Crystal	Space group	System	Method	Remark	Result
Al₀.₇₅Ga₀.₂₅As₀.₃₁₂₅P₀.₆₈₇₅–MgSeTe (Te fraction 0.5625) heterointerface on a (001) Al₀.₅Ga₀.₅As₀.₂₅Sb₀.₇₅ substrate	-	-	ML-HSE06 with spin–orbit coupling	this method failed a lab check	conduction band step from Al₀.₇₅Ga₀.₂₅As₀.₃₁₂₅P₀.₆₈₇₅ to MgSe₀.₄₃₇₅Te₀.₅₆₂₅ 0.88 eV
monoclinic Li₂MnCrSe₄	P2/m, #10	-	ML-DFT (r2SCAN)	-	formation energy -1.06 eV atom⁻¹
Ca3Y2(SeO3)6	R-3c	-	ML-DFT (r2SCAN)	-	m_h 11.0 mₑ
orthorhombic RbAgSnBi₂	Pnma, #62	(101)-oriented surface	ML-r²SCAN+rVV10	-	vacuum work function 3.28 eV
YLaSi2	Cmcm	-	ML-DFT (r2SCAN)	-	estimated band-gap energy 0.00 eV
tetragonal La₄In₅SbS₁₅	I4/mmm, #139	-	ML-DD-RSH-CAM with spin-orbit coupling	-	estimated band-gap energy 2.55 eV
CaNd5TaAl3Sn3	P4/mmm	(214) surface	ML-RPBE	-	E_ads(H) from RPBE -0.82 eV
hexagonal Y₃Zn	P6₃/mmc, #194	(101̄0)-oriented surface	ML-DFT (PBEsol)	-	surface energy γ 1.03 J m-2